Estimated by a model fitted to DFT

Crystal  Theory  Remark  Ideal work of separation [J m⁻²]
PtCoO2 (01-12) deposited on TaB2 (10-11)  estimated r2SCAN+rVV10  -  2.32
Mg2Sn (110) deposited on CaMoO4 (112)  estimated r2SCAN+rVV10  -  0.8
Pt3Ge (112) deposited on HfGeTe4 (010)  estimated r2SCAN+rVV10  this method failed a lab check: work of separation  0.92
YB6 (110) deposited on BaSnO3 (110)  estimated r2SCAN+rVV10  this method failed a lab check: work of separation  2.42
YAg (110) deposited on LaPb3 (110)  estimated r2SCAN+rVV10  -  2.12
Cu3Sn (100) deposited on Si (110)  estimated r2SCAN+rVV10  this method failed a lab check: work of separation  2.3
Ag2BaGeS4 (100) deposited on Cu2MgSiSe4 (010)  estimated r2SCAN+rVV10  -  0.44
Nb5Se4 (100) deposited on Mo3Ge (100)  estimated r2SCAN+rVV10  -  1.67
Li (100) deposited on InBO3 (10-14)  estimated r2SCAN+rVV10  this method failed a lab check: work of separation  1.77
Ta2Si (101) deposited on MoSi2 (101)  estimated r2SCAN+rVV10  -  4.14
Mo (111) deposited on Bi2O2Te (103)  estimated r2SCAN+rVV10  this method failed a lab check: work of separation  2.36
Imma BaAg2(011) on Pnma SnS(100)  estimated r2SCAN+rVV10  this method failed a lab check: work of separation  0.75